Approximate values: calculated results with some random noise added.

Estimated binding energy (energy released on pairing) for (Al(Si)–F(O))²⁻ formed from Al(Si)⁻ + F(O)⁻ for an Al substitutional on Si neighboring a F substitutional on O in zircon-type hafnium orthosilicate (remark: Al_Si–F_O(-2) has rearranged away from the named sites; the host may rearrange around Al_Si–F_O(-2); the host may rearrange around F_O(-1)) (approximate HSE06): about -0.52 eV.
In approximate HSE06, the binding energy (energy released on pairing) for Fermi level in the middle of the gap associated with a Zr substitutional on Si neighboring Cu in an interstitial position in alpha-quartz silicon dioxide is about 0.3 eV.
When an Al substitutional on Si neighboring a S substitutional on O in quartz (silicon dioxide) (#154) is treated with approximate r2SCAN, the binding energy (energy released on pairing) for (Al(Si)–S(O))⁰ formed from Al(Si)⁻ + S(O)⁺ is about 2.0 eV.
Using approximate HSE06, we find that the binding energy (energy released on pairing) for Fermi level in the middle of the gap for a Si substitutional on B neighboring a B-site vacancy in BN (boron nitride) (#216) is about 2.10 eV.
Density functional theory with approximate HSE06 puts the binding energy (energy released on pairing) for Fermi level at the conduction band minimum for a P substitutional on S neighboring a W substitutional on Mo in molybdenite (molybdenum(IV) sulfide) (#194) at -0.3 eV.
Approximate r2SCAN binding energy (energy released on pairing) for (Mg(Ga)–V(As))²⁺ formed from Mg(Ga)⁻ + V(As)³⁺ for a Mg substitutional on Ga neighboring an As-site vacancy in GaAs (gallium(III) arsenide) (remark: v_As can rearrange into a lower defect): about 1.0 eV.
In this work, the binding energy (energy released on pairing) for (V(Ge)–O(i))⁰ formed from V(Ge)⁰ + O(i)⁰ for a vacancy of Ge next to interstitial O in diamond-cubic Ge (Fd-3m) at the approximate HSE06 level is 1.94 eV.
For an Y substitutional on Zr neighboring an Y substitutional on Zr in ordered Hf0.5Zr0.5O2 (#7, an ordered alloy) (remark: the host may rearrange around Y_Zr–Y_Zr(+1); the host may rearrange around Y_Zr(+1)), the binding energy (energy released on pairing) for (Y(Zr)–Y(Zr))⁺ formed from Y(Zr)⁰ + Y(Zr)⁺ at the approximate PBE0 level of theory is about 0.9 eV.
As for an Al substitutional on Y neighboring a Zr substitutional on Y in cubic yttrium(III) oxide (#206), the binding energy (energy released on pairing) for (Al(Y)–Zr(Y))⁰ formed from Al(Y)⁰ + Zr(Y)⁰ with approximate PBE0 comes out at 0.3 eV.
For a system consisting of La on Ca's site next to a vacancy of F in CaF2 (Fm-3m) (remark: the host may rearrange around La_Ca(-1)), the approximate HSE06 binding energy (energy released on pairing) for (La(Ca)–V(F))²⁻ formed from La(Ca)⁻ + V(F)⁻ is about -0.18 eV.
The entry for a Ge substitutional neighboring a C interstitial in diamond (carbon) records the approximate HSE06 binding energy (energy released on pairing) for (Ge(C)–C(i))⁻ formed from Ge(C)⁰ + C(i)⁻ as 2.30 eV.
